These notes report only estimates from a machine-learned model of what the named methods would give, not calculations or measurements. Some random noise has been added.

Method: surrogate HSE06; property: trapping energy (energy released when the neutral cluster binds one more neutral interstitial); structure: one Nb atom in an interstitial position bound to the vacancy-centred Bi3V cluster in silicon; value: 1.5 eV.
Modelling Nb at an interstitial site and the N_i defect side by side in silicon (remark: all defects neutral) with surrogate HSE06, one finds that the defect-defect binding energy is 2.02 eV.
Result for a complex of an extra Cl atom between lattice sites and Cl at a site normally held by Si at nearest-neighbour separation in Si, surrogate HSE06 level, binding energy (cost of moving the two defects far apart, all species neutral): 3.0 eV.
The surrogate HSE06 number for the pair binding energy (neutral charge states, negative if unbound) of Zn at a site normally held by Ge in the first coordination shell of one S atom in an interstitial position in SiGe, ordered as zinc blende (the real alloy is random) is 1.57 eV.
Density functional theory with surrogate HSE06 puts the pair binding energy (neutral charge states, negative if unbound) for Fe substituting for Ge immediately neighbouring one Cu atom in an interstitial position in SiGe (F-43m) at 1.8 eV.
The predicted total complex binding energy (summed formation energies of the neutral constituents minus that of the neutral cluster) for a complex of one vacancy and three Al and one Se on adjoining lattice sites in silicon, using surrogate HSE06, is about 6.15 eV.
In this work, the neutral-pair binding energy (positive when the pair is more stable than its separate neutral parts) for the Br_Si substitutional defect paired with the Pt-on-Ge substitution at nearest-neighbour distance in SiGe, ordered as zinc blende (the real alloy is random) at the surrogate HSE06 level is about 1.2 eV.
System: a complex of an extra Zn atom between lattice sites and Li occupying one Ge site at nearest-neighbour separation in germanium; functional: surrogate HSE06; binding energy (neutral pair relative to its separate neutral parts, positive if bound): about 2.2 eV.
According to surrogate HSE06, the total binding energy for the dopant-decorated vacancy CSe2V in germanium (remark: all defects neutral) equals 4.91 eV.
The surrogate HSE06 number for the defect-pair binding energy (all species neutral, positive for attraction) of the first-neighbour pair formed by Fe at an interstitial site and the H-on-Ge substitution in Ge is 3.0 eV.
[surrogate HSE06] The binding energy (energy released when two neutral defects form a neutral pair) for an interstitial B atom adjacent to the Co_Si substitutional defect in SiGe (F-43m) is 2.5 eV.
